Predictions of a model fitted to DFT for known or invented materials.

Calculations on a neutral carbon-site vacancy (VC) in monoclinic Sr2Mo2C3 (P2_1/c) (C-rich) with ML-r2SCAN meta-GGA yield a ΔEf of 1.7 eV. With ML-r2SCAN meta-GGA, we obtain for a neutral rhodium-site vacancy (VRh) in monoclinic Fe3Co3Rh2 (Cm) (Rh-rich) a ΔEf of 1.8 eV. With ML-r2SCAN meta-GGA, we obtain for a neutral nickel-site vacancy (VNi) in tetragonal Mg2Ni (I4/mcm) (Ni-rich) a ΔEf of 1.0 eV. With ML-r2SCAN meta-GGA, we obtain for a neutral phosphorus-site vacancy (VP) in orthorhombic Rb2Zn5P4 (Cmcm) (P-rich) a ΔEf of 2.5 eV. Calculations on a neutral Si vacancy in SiAs4Se8 (F-43m) (Si-rich) with ML-r²SCAN+rVV10 yield a ΔEf of 2.2 eV. With ML-r²SCAN+rVV10, we obtain for a neutral antimony-site vacancy (VSb) in monoclinic ordered AlSb0.8P0.2 (C2) (Sb-rich) a ΔEf of 3.7 eV. Calculations on a neutral C vacancy in ScMnCoC2 (I-4m2) (C-rich) with ML-r2SCAN meta-GGA yield a ΔEf of 0.7 eV. With ML-r2SCAN meta-GGA, we obtain for a neutral oxygen-site vacancy (VO) in monoclinic PbAc2ZrO7 (P2/c) (O-rich) a ΔEf of 2.3 eV.